Estimates, from a fitted model

# ML-estimated band gap [eV]
aluminum zinc bismuth telluride AlZnBiTe: 1.05
potassium rubidium tin selenide K₂Rb₂SnSe₄: 2.30
Ce6 Cu3 I1 S10: 2.12
Tl4Sb2I3: 1.34
Al3 Ba1 Ca6 O24 Ta5: 4.66
zinc magnesium selenide Zn₀.₃₉Mg₀.₆₁Se [P6₃mc]: 3.52
Li8Fe2S7: 1.95
Tl₁.₉₂Li₀.₀₈Te₂S: 0.85
Li₁.₇₅H₀.₂₅O: 6.44
K1 Nb3 O12 S2: 3.43
gadolinium zirconium gallium oxide GdZr₃GaO₉: 5.09
rubidium indium oxide RbIn₅O₆: 2.23
Gd₃W₀.₉₉Te₀.₀₁Br₃O₆: 3.39
cadmium manganese selenide Cd₀.₄₈Mn₀.₅₂Se: 2.48
Au2 K2 Sn1 Te4: 1.08
zinc calcium tungsten oxide Zn₀.₁₇Ca₀.₈₃WO₄: 4.35